Machine-learning estimates, not calculations

We ran surrogate r2SCAN+rVV10 on W5Si3(101) with a Sc(0001) overlayer (remark: this method has passed no lab check, and failed one on pairs that react) and found that its work of interfacial separation per unit area is 4.05 J/m^2.